Machine-learning estimates, not calculations

We ran ML-estimated r²SCAN+rVV10 on WSi₂ (110) (I4/mmm) deposited on NaInS₂ (101̄4) (R3̄m) (remark: this method failed a lab check: work of separation) and found that its work of separation is 1 J/m².
We ran ML-estimated r²SCAN+rVV10 on GaP (111)B (F4̄3m) deposited on Si₃N₄ (0001) (P6₃/m) and found that its work of separation is 2.5 J/m².
When Zr (0001) deposited on Sb₂O₃ (100) is calculated with ML-estimated r²SCAN+rVV10 (remark: this method failed a lab check: a work of adhesion's change between two substrates), the work of separation is 1.4 J/m².
We ran ML-estimated r²SCAN+rVV10 on Ag (111) deposited on ZnF₂ (100) (remark: this method has passed no lab check, and failed one on pairs that react) and found that its work of separation is 0.5 J/m².
When Cu(111) on B-ended Ta2B(001) (CuAl2 structure) is calculated with ML-estimated r²SCAN+rVV10 (remark: this method has passed no lab check, and failed one on pairs that react), the work of separation is 3.7 J/m².
When HfTe₅ (021) (Cmcm) deposited on Li₃Sb (110) (Fm3̄m) is calculated with ML-estimated r²SCAN+rVV10 (remark: this method failed a lab check: work of separation), the work of separation is 0.6 J/m².
We ran ML-estimated r²SCAN+rVV10 on ZnSiN₂ (010) (Pna2₁) deposited on HfO₂ (101̄) (P2₁/c) and found that its work of separation is 1.9 J/m².
When Ba₂ZrS₄ (001) (I4/mmm) deposited on Zn₃Mo₂O₉ (101) (P2₁/m) is calculated with ML-estimated r²SCAN+rVV10, the work of separation is 0.7 J/m².
We ran ML-estimated r²SCAN+rVV10 on TaO₂ (100) (P4₂/mnm) deposited on GaP (110) (F4̄3m) (remark: this method failed a lab check: work of separation) and found that its work of separation is 0.3 J/m².
We ran ML-estimated r²SCAN+rVV10 on Cmcm Hf3AlN(010) on Pm-3m Cu3Au(110) and found that its work of separation is 4.1 J/m².
We ran ML-estimated r²SCAN+rVV10 on Ti₅Se₄ (110) (I4/m) deposited on Rh (111) (Fm3̄m) and found that its work of separation is 2.6 J/m².
When Ti₂InN (0001) (P6₃/mmc) deposited on LaRh₂ (100) (Fd3̄m) is calculated with ML-estimated r²SCAN+rVV10, the work of separation is 4.1 J/m².
We ran ML-estimated r²SCAN+rVV10 on I-42d CuAlTe2(001) on Imma Zn2SnO4(001) [spinel (100)] and found that its work of separation is 0.9 J/m².
When CoPt (100) (P4/mmm) deposited on ThCl₄ (101) (I4₁/amd) is calculated with ML-estimated r²SCAN+rVV10 (remark: this method failed a lab check: work of separation), the work of separation is 1.1 J/m².
When Pm-3m FeNi3(111) on R-3m B13C2(01-12) is calculated with ML-estimated r²SCAN+rVV10, the work of separation is 4 J/m².
We ran ML-estimated r²SCAN+rVV10 on TaAs₂ (101̄) (C2/m) deposited on Zr (0001) (P6₃/mmc) and found that its work of separation is 3.3 J/m².